Machine-learning estimates, not calculations

film of distrontium silicide (100) [Pnma] on Cs2P3(001) [Fmmm] | estimated r²SCAN+rVV10 | work of separation: 0.43 J/m²
film of iron rhodium (110) [Pm-3m] on molybdenum phosphide (10-10) [P-6m2] | estimated r²SCAN+rVV10 | work of separation: 3.51 J/m²